Estimated by a model fitted to DFT

monoclinic HfO2, complex of the oxygen self-interstitial and interstitial chromium (O_i–Cr_i) by ML-predicted HSE (remark: shallow levels aren't counted) => (0/+) thermodynamic transition level above the valence band edge 2.56 eV
hexagonal La2O3, complex of barium at the lanthanum position and arsenic at the oxygen position (Ba_La–As_O) by surrogate HSE (remark: shallow levels aren't counted) => (2+/4+) thermodynamic transition level above the valence band edge 1.94 eV
Si-I, complex of interstitial beryllium and a substitutional tellurium impurity (Be_i–Te_Si) by ML-predicted HSE (remark: shallow levels aren't counted) => (+/2+) thermodynamic transition level above the valence band edge 0.81 eV
sphalerite-type CdTe, complex of iodine at the tellurium position and fluorine at the tellurium position (I_Te–F_Te) by ML-HSE (remark: shallow levels aren't counted) => (0/2+) thermodynamic transition level above the valence band edge 1.14 eV
wurtzite AlN, complex of tin at the aluminum position and germanium at the aluminum position (Sn_Al–Ge_Al) by ML-predicted HSE (remark: shallow levels aren't counted) => (0/2+) thermodynamic transition level above the valence band edge 3.91 eV
3C-SiC in F-43m, complex of indium at the carbon position and aluminum at the carbon position (In_C–Al_C) by ML-estimated HSE (remark: shallow levels aren't counted) => (-/0) thermodynamic transition level above the valence band edge 1.78 eV
2H-WS2, complex of titanium at the tungsten position and sodium at the tungsten position (Ti_W–Na_W) by estimated HSE (remark: shallow levels aren't counted) => (-/0) thermodynamic transition level above the valence band edge 0.07 eV
InGaZnO4 in P2/m, complex of lanthanum at the gallium position and aluminum at the gallium position (La_Ga–Al_Ga), compositionally ordered alloy by estimated HSE (remark: shallow levels aren't counted) => (0/+) thermodynamic transition level above the valence band edge 0.35 eV